Predictions of a model fitted to DFT for possibly hypothetical materials (not first-principles results)

ML-r²SCAN gives TiV4Mo (F-43m) a reflectivity at 450 nm of 61.8 %.
ML-r²SCAN predicts that monoclinic Pd4Cu2Hf (Pm, no. 6) has an unscreened Drude ħω_p of 4.02 eV.
ML-r2SCAN+SOC gives RbMg3SbO6 (R-3c) a SOC-induced valence-band spin splitting of 0.00 meV.
ML-r²SCAN predicts that orthorhombic Ga3Cu2Sc (Cmmm, no. 65) has an elastic modulus c13 of 73 GPa.